Estimated by a model fitted to DFT

Crystal & Space group & Case & Method & Result \\
\hline
monoclinic HfO2 & P21/c & W on Hf's site next to interstitial Li & ML-estimated HSE06 & binding energy for W_Hf[-3] + Li_i[0] -> (W_Hf-Li_i)[-3] (energy cost of separating the pair) 1.21 eV \\
wurtzite AlN & - & (H_i–Mn_i) defect complex & ML-HSE06 & binding energy for neutral defects (energy cost of separating the pair) 2.37 eV \\